Estimates, from a fitted model

# ML-estimated band gap [eV]; ML-estimated volume per atom [Å³]
Fe$_{2}$PSbO$_{5}$ = 2.5, 13.24
AgVK$_{2}$Te$_{4}$ = 0.9, 33.8
InEr2S4Br = 2.3, 23.8
WS0.6Se1.4 = 1.7, 19.58
monoclinic Cs2 S8 Si3 Zn1 (P21/c, #14) = 4.2, 26.8
Ga$_{0.3}$Bi$_{0.7}$I$_{3}$O$_{9}$ = 3.4, 15.46
Mg$_{0.89}$Sn$_{0.11}$O = 5.8, 10.07
Mg0.99Sn0.01F2 = 11.7, 10.87
Hf$_{0.99}$Co$_{0.01}$S$_{2}$ = 2.0, 22.2
CdCu$_{2}$P$_{2}$S$_{6}$ = 2.4, 20.0
MgBiAsS4 = 1.6, 23.4
Ca$_{1.8}$Ba$_{1.2}$As$_{3}$HO$_{10}$ = 4.8, 14.24
Rb2HfCl4Br2 = 4.4, 30.8
RhCuTe0.29S1.71 = 0.70, 17.13
CsHgPS3 = 2.8, 28.9
Ni$_{0.43}$Zn$_{0.57}$O = 3.3, 9.68